A machine-learned model estimated all of the following values to approximate the stated functional; they are not calculations or measurements. Some random noise has been added.

When the Ta(110)/GaN(10-10) (wurtzite structure) interface with H at 0.39 monolayer coverage (remark: this method failed its lab check) is treated with ML-predicted r2SCAN+rVV10, the relaxed interfacial work of separation is 2.8 J/m².
The ML-predicted r2SCAN result for the work of separation of the Ag(111)/α-MoB-type MoB(110) interface with 1.3e15 S atoms per square centimetre (remark: not checked against measurements) is 0.45 J/m².
Note on a layer of Co(0001) on a substrate of TiO2(101) (rutile structure) with an amount of B equivalent to 0.20 ML sandwiched between them (remark: not checked against measurements): interfacial work of separation (both surfaces relaxed, impurity retained by the one that binds it more strongly) with ML-predicted r2SCAN is about 1.56 J/m².
When the interface between Cu(001) and B-ended aluminium diboride-type TiB2(0001) containing a sheet density of 5.1e14 C atoms per cm² (remark: not checked against measurements) is treated with ML-predicted r2SCAN, the separation energy per unit area (after relaxation, impurity kept on the side that minimizes the energy) is 2.33 J/m2.
Question: For the Co(0001)/lithiophosphate-type Li3PO4(110) interface with F impurities at 7.8e14 cm⁻² (remark: not checked against measurements), what is the work of separation (relaxed separated slabs minus the joined interface, per unit area, with the impurity on its preferred side) in ML-predicted r2SCAN? Answer: 0.53 J/m2.
In this work, the work of separation after relaxation for a layer of Cr(110) on a substrate of anti-CdI2-type Ta2C(0001) with 12.0 atoms of F per square nanometre sandwiched between them (remark: this method has passed no lab check, and failed one on pairs that react) at the ML-predicted r2SCAN+rVV10 level is 1.3 J/m2.
Within ML-predicted r2SCAN+rVV10, the work of adhesion (energy per area to part the interface into relaxed surfaces, leaving the impurity where the energy is lower) for Cu(001) on SnO(001) (litharge structure) with 7.0 atoms/nm² of S trapped beneath the film (remark: this method failed a lab check: a work of adhesion's change between two substrates) comes to 0.5 J/m2.
If ML-predicted r2SCAN+rVV10 is used for the NiAl(110)/Y-ended YB2(11-21) (aluminium diboride structure) boundary decorated with a sheet density of 5.6e14 O atoms per cm² (remark: this method has passed no lab check, and failed one on pairs that react), the resulting impurity-modified work of separation is 1.0 J/m².
Next is Au(001) on rock salt-type TaC(001) with 1.22 ML of C between them (remark: this method has passed no lab check, and failed one on pairs that react), where ML-predicted r2SCAN+rVV10 puts the work of separation (relaxed, with the impurity staying on whichever surface gives the lower energy) at 1.46 J/m2.
For the Tl(0001)/MnP-type PtSi(011) boundary decorated with O at a dose of 6.0e14 cm^-2 (remark: not checked against measurements), the relaxed work of separation (cost per unit area of detaching the film, with the impurity on the more favourable face) expected from ML-predicted r2SCAN is 1.0 J/m².
In the case of the Cu(111)/YB6(111) (calcium hexaboride structure) junction incorporating 0.44 ML of B (remark: not checked against measurements), the interfacial work of separation (both surfaces relaxed, impurity retained by the one that binds it more strongly) from ML-predicted r2SCAN is 2.0 J/m².
Note on the Ga(010)/TiO2(110) (rutile structure) interface with a sheet density of 1.0e15 Al atoms per cm² (remark: this method failed a lab check: a work of adhesion's change between two substrates): relaxed work of separation (impurity left on the energetically preferred surface) with ML-predicted r2SCAN+rVV10 is about 1.8 J/m².
